Machine-learning estimates, not calculations

estimated HSE06 gives the +1 state of interstitially diffusing Bi in rutile GeO2 an activation energy for migration of 1.18 eV.
ML-r2SCAN predicts that Y migration by the vacancy mechanism in C [Fd-3m] (diamond-cubic, on C's site, paired with a vacancy of C, charge +1) has a diffusion barrier of 10.18 eV.
estimated r2SCAN gives Hf_int, q = +2 in ZrSiO4 [I41/amd] (zircon-type) a rate-limiting migration barrier of 0.51 eV.
ML-estimated r2SCAN gives Al-site W with an adjacent Al vacancy [-2] in zinc-blende AlAs a rate-limiting migration barrier of 2.27 eV.
surrogate r2SCAN predicts that interstitial K atoms in the +1 charge state in Ge [Fd-3m] (diamond-cubic) has a migration barrier of 1.34 eV.
ML-HSE06 gives Co_int carrying total charge +1 in zinc-blende GaSb a migration barrier of 0.51 eV.
ML-predicted r2SCAN predicts that N on interstitial sites in the -1 charge state in ZnO (wurtzite) has a kinetic barrier to long-range diffusion of 1.58 eV.
ML-predicted HSE06 gives O migration by the interstitial mechanism in BAs [F-43m] (zinc-blende, charge -2) an activation energy for migration of 2.33 eV.
estimated r2SCAN predicts that diffusing P interstitials in charge state +3 in TiO2 [P42/mnm] (rutile) has a diffusion barrier of 1.25 eV.
ML-estimated HSE06 gives interstitial carbon diffusion in ZnSe [F-43m] (zinc-blende, charge 0) a migration energy of 1.16 eV.
ML-r2SCAN gives vacancy-assisted Te on Ni sites (with V_Ni) in fluorite-type NiSi2 a long-range migration barrier of 3.42 eV.
ML-r2SCAN predicts that interstitial Cu in the +2 charge state in 3C-SiC has a migration barrier of 1.89 eV.
ML-HSE06 gives Cu migration by the vacancy mechanism in CaF2 [Fm-3m] (fluorite-type, on Ca's site, paired with a vacancy of Ca, charge -3) a migration barrier of 1.64 eV.
ML-predicted HSE06 predicts that the +2 state of interstitially diffusing Ge in bulk 2H-WS2 has a migration enthalpy of 1.3 eV.
surrogate r2SCAN gives W(i) [+2] in InGaAs2 (ordered zinc-blende) a migration barrier of 0.91 eV.
ML-predicted r2SCAN predicts that S(i) carrying total charge 0 in HfO2 (monoclinic) has a hopping barrier for long-range diffusion of 1.82 eV.
ML-estimated r2SCAN gives Se_int in the +2 charge state in ZrO2 [P42/nmc] (tetragonal) a migration energy of 1.58 eV.
ML-predicted r2SCAN gives As substituting Ta and migrating via a Ta vacancy in TaN [P-6m2] (WC-type) a migration energy of 3.25 eV.
estimated DFT-r2SCAN gives the vanadium–vacancy pair moving on the nitrogen sublattice in rock-salt ZrN [Fm$\bar{3}$m] a migration barrier of 3.75 eV.
ML-estimated r2SCAN gives Sr(i)^+2 in BN (hexagonal) a migration barrier of 0.58 eV.
surrogate r2SCAN predicts that substitutional K on the Al sublattice diffusing with a Al vacancy carrying total charge -5 in Al2O3 (θ-phase) has an energy barrier for diffusion (excluding formation) of 2.84 eV.
ML-HSE06 gives diffusing Ga interstitials in the +1 charge state in wurtzite BeO a migration barrier of 0.92 eV.
estimated r2SCAN gives Ge hopping via vacancies in ZnS [F-43m] (zinc-blende, on Zn's site, paired with a vacancy of Zn, charge 0) a migration enthalpy of 1.85 eV.
estimated r2SCAN gives C_i^+2 in SnO [P4/nmm] (tetragonal) a migration barrier of 1.02 eV.